Approximate values from a learned model for real and hypothetical materials (not calculations):

With ML-r²SCAN+rVV10 with HSE06 band edges, we obtain for monolayer PdSe2/RhTe2 (remark: this method failed a lab check) a ΦBn of 1.2 eV.
With ML-r2SCAN meta-GGA, we obtain for the (103) surface of Co3ZnGa3 (Pmmm) a work function of 4.6 eV.
Calculations on Hf4CsO7N (P4_2/m) with ML-HSE06 hybrid DFT yield an estimated bandgap energy of 5.0 eV.
With ML-r2SCAN meta-GGA, we obtain for AlZn2Cu3(100) surface (Cmmm) a surface formation energy of 1.3 J/m^2.